an ML model of a learned potential predicts that glassy Si-Ti-O-N (cation ratio Si:Ti = 78:22, N/(N+O) = 0.09) has a specific mass of 2.50 g/cc.